# Estimates from a network trained on simulations for materials that may not exist (not simulated directly)

With ML-r2SCAN, we obtain for ordered Hf<sub>1.5</sub>Ti<sub>0.5</sub>Zn (P4mm) a reflectance (550 nm) of 52.9 %.